Estimated by a model fitted to DFT

With estimated r²SCAN+rVV10, we obtain for CsAu (100) [Pm-3m]/CsPbBr3 (100) [Pm-3m] a work of separation of 0.65 J/m².